Rough figures, taken from calculations and perturbed at random

## ordered Hf<sub>0.5</sub>Zr<sub>0.5</sub>O<sub>2</sub> (Pc, monoclinic), Ta-Mg pair (Ta<sub>Hf</sub>–Mg<sub>Hf</sub>), alloy in an ordered configuration
approximate HSE06 results
remark: the host may rearrange around Mg_Hf–Ta_Hf(+2); the host may rearrange around Mg_Hf–Ta_Hf(+1)
charge-state transition level (+2/+1) referenced to the VBM: 0.84 eV

## 4H-silicon carbide (P6<sub>3</sub>mc, hexagonal), vacancy-P pair (V<sub>Si</sub>–P<sub>C</sub>)
approximate HSE06 results
remark: P_C–v_Si(-1) can rearrange into a lower defect; P_C–v_Si can rearrange into a lower defect
charge-state transition level (-1/-2) referenced to the VBM: 2.45 eV

## monoclinic hafnia (P2<sub>1</sub>/c, monoclinic), In-C pair (In<sub>Hf</sub>–C<sub>O</sub>)
approximate HSE06 results
charge-state transition level (0/-3) referenced to the VBM: 3.51 eV

## h-boron nitride (P6<sub>3</sub>/mmc, hexagonal), O-Mg pair (O<sub>N</sub>–Mg<sub>B</sub>)
approximate HSE06 results
charge-state transition level (+1/0) referenced to the VBM: 1.22 eV

## c-silicon, F-Sb pair (F<sub>i</sub>–Sb<sub>Si</sub>)
approximate HSE06 results
binding energy of the complex (> 0 is attractive) for Sb<sub>Si</sub><sup>+1</sup> + F<sub>i</sub><sup>+1</sup> → (Sb<sub>Si</sub>–F<sub>i</sub>)<sup>+2</sup>: -0.41 eV

## monoclinic zirconium dioxide, F-C pair (F<sub>O</sub>–C<sub>O</sub>)
approximate HSE06 results
remark: C_O–F_O(+7) may not be converged; C_O(+6) may not be converged
binding energy of the complex (> 0 is attractive) for C<sub>O</sub><sup>+6</sup> + F<sub>O</sub><sup>+1</sup> → (C<sub>O</sub>–F<sub>O</sub>)<sup>+7</sup>: -0.78 eV

## alpha-gallium nitride, Li-Be pair (Li<sub>i</sub>–Be<sub>Ga</sub>)
approximate HSE06 results
binding energy of the complex (> 0 is attractive) for Be<sub>Ga</sub><sup>-1</sup> + Li<sub>i</sub><sup>+1</sup> → (Be<sub>Ga</sub>–Li<sub>i</sub>)<sup>0</sup>: 1.01 eV

## β-silicon nitride, silicon–nitrogen divacancy (V<sub>Si</sub>–V<sub>N</sub>)
approximate HSE06 results
remark: v_Si can rearrange into a lower defect
binding energy of the complex (> 0 is attractive) for Fermi level at the valence band maximum: 2.64 eV

## theta-aluminum oxide, Ga-F pair (Ga<sub>Al</sub>–F<sub>O</sub>)
approximate HSE06 results
binding energy of the complex (> 0 is attractive) for F<sub>O</sub><sup>-1</sup> + Ga<sub>Al</sub><sup>0</sup> → (F<sub>O</sub>–Ga<sub>Al</sub>)<sup>-1</sup>: 1.67 eV

## low quartz (silica), Mg-C pair (Mg<sub>Si</sub>–C<sub>O</sub>)
approximate HSE06 results
remark: C_O–Mg_Si(-3) may not be converged; C_O–Mg_Si(-4) may not be converged
charge-state transition level (-3/-4) referenced to the VBM: 7.39 eV

## Y3Al5O12 (Ia-3d), Zn migration by the interstitial mechanism, garnet, charge +2
approximate r2SCAN results
migration barrier in all three dimensions: 0.93 eV

## rock-salt magnesium oxide, vacancy-Na pair (V<sub>Mg</sub>–Na<sub>Mg</sub>)
approximate HSE06 results
binding energy of the complex (> 0 is attractive) for Na<sub>Mg</sub><sup>0</sup> + V<sub>Mg</sub><sup>+1</sup> → (Na<sub>Mg</sub>–V<sub>Mg</sub>)<sup>+1</sup>: 0.59 eV